Estimated by a model fitted to DFT

## ferroelectric orthorhombic hafnium dioxide, interstitial Na complexed with W substituting for Hf
ML-HSE06 results
binding energy (positive if they attract) (W_Hf(-4) + Na_i(+1) → W_Hf–Na_i(-3)): 1.46 eV

## 4H-carborundum (P63mc), interstitial Fe complexed with interstitial Cl
ML-predicted HSE06 results
binding energy (positive if they attract) (Cl_i(+1) + Fe_i(+2) → Cl_i–Fe_i(+3)): -0.28 eV